Surrogate-model predictions

Pt(111) on top of Cu$_{2}$O(111) (cuprite type) by ML-r2SCAN+rVV10 (remark: this method failed a lab check: a work of adhesion's change between two substrates) => work of separation 2.32 J/m²
C2/m TaAs2(10-1) on Fm-3m Cu(100) by ML-r2SCAN+rVV10 => work of separation 2.05 J/m²
Ti$_{3}$B$_{4}$(001)/K$_{2}$Se$_{3}$(110) junction by ML-r2SCAN+rVV10 (remark: this method failed a lab check: work of separation) => work of separation 2.28 J/m²
NbPd$_{3}$(112)/Ta$_{2}$GaC(0001) junction by ML-r2SCAN+rVV10 => work of separation 4.82 J/m²